Crystal  Theory  Energy per unit interface area [J m-2]
ScNiSi on SiGe(001)  ML-r²SCAN  0.8
ZnS(001)–Gd<sub>3</sub>Si<sub>5</sub> interface  ML-r²SCAN  -0.6
Ga<sub>2</sub>AsSb(001)–Bi interface  ML-r²SCAN  0.5
H-terminated diamond(001)–ZrBi interface  ML-r²SCAN  0.9
GaP(001)–ScSb interface  ML-r²SCAN  0.4
InAlP<sub>2</sub>(110)–Zr<sub>5</sub>Si<sub>3</sub> interface  ML-r²SCAN  0.2
TaV2 on Si(001)  ML-r²SCAN  0.2
InGaP<sub>2</sub>(110)–V<sub>3</sub>Sn interface  ML-r²SCAN  0.3
AlGaAs<sub>2</sub>(001)–NbO interface  ML-r²SCAN  -0.7
6H-SiC(0001)–Hf<sub>2</sub>Pd interface  ML-r²SCAN  1.2
Cr3Ga on Si(110)  ML-r²SCAN  1.1
ZnTe(001)–HfZn<sub>2</sub> interface  ML-r²SCAN  0.7
AlGaAs<sub>2</sub>(110)–WSi<sub>2</sub> interface  ML-r²SCAN  2.0
3C-SiC(001)–TaGe<sub>2</sub> interface  ML-r²SCAN  2.3
AlAs(001)–Ti<sub>3</sub>Ga interface  ML-r²SCAN  0.4
Zr3Si2 on AlGaAs2(110)  ML-r²SCAN  0.6